According to ML-r2SCAN+U, monoclinic Li4MnCr3(PO4)4 (Pm, monoclinic) has a valence-band hole effective mass of 10.2 m_e.
At the ML-r2SCAN+rVV10 level, monoclinic Cs9K4Rb5Br18 (P2_1, monoclinic) shows a valence-band hole effective mass of 7.0 m_e.